Compound	Space group	Method	RI at 589 nm (polarization ⊥ c)
Ba2CaSe3	P-3m1, No. 164	ML-r2SCAN+rVV10 shifted to the HSE06 gap	2.34